crystal & space group & method & estimated bandgap energy [eV] \\
\hline
sodium cobalt cerium oxide (NaCoCeO$_{4}$) & No. 59 & ML-DFT (r2SCAN) & 0.8 \\
indium bismuth sulfide (In$_{5}$BiS) & No. 6 & ML-r2SCAN+rVV10 & 0.0 \\
Ta$_{3}$SBr$_{7}$ & No. 65 & ML-r2SCAN+rVV10 & 0.8 \\
Ba$_{5}$La$_{2}$Ca$_{2}$ intermetallic & No. 164 & ML-DFT (r2SCAN) & 0.0 \\